Estimated by a model fitted to DFT

compound	functional	remark	ideal work of separation [J m⁻²]
tetragonal NbTe$_{4}$(110) with an α-V$_{3}$S(100) overlayer	surrogate r²SCAN+rVV10	-	2.14
hexagonal Ti(10-10) with a hexagonal WC(10-10) overlayer	surrogate r²SCAN+rVV10	-	5.97
trigonal SrZn$_{2}$As$_{2}$(0001) with a fcc Cu(110) overlayer	surrogate r²SCAN+rVV10	this method failed a lab check: work of separation	2.17
Im-3m Fe(100) on I-4 ZnAl2Se4(001)	surrogate r²SCAN+rVV10	this method failed a lab check: work of separation	1.35
W(110) in contact with TiSi(110)	surrogate r²SCAN+rVV10	this method has passed no lab check, and failed one on pairs that react	3.91
Pnma BaBr2(101) on Pna21 MgGeN2(100)	surrogate r²SCAN+rVV10	-	0.88
CuAu(101) in contact with YPO$_{4}$(100)	surrogate r²SCAN+rVV10	this method failed a lab check: a work of adhesion's change between two substrates	0.72
trigonal SrMg$_{2}$Sb$_{2}$(0001) with a trigonal HfS$_{2}$(0001) overlayer	surrogate r²SCAN+rVV10	-	0.48
P63/mmc Mg(0001) on F-43m LuNiSb(110)	surrogate r²SCAN+rVV10	this method failed a lab check: work of separation	1.48
P4/mmm CoPt(001) on Pm-3m K3AuO(110)	surrogate r²SCAN+rVV10	this method failed a lab check: work of separation	0.59
tetragonal NiF$_{2}$(110) with a hexagonal CrSi$_{2}$(10-10) overlayer	surrogate r²SCAN+rVV10	-	1.19
Imm2 Cu2GeTe3(101) on Fm-3m Pt(111)	surrogate r²SCAN+rVV10	-	2.21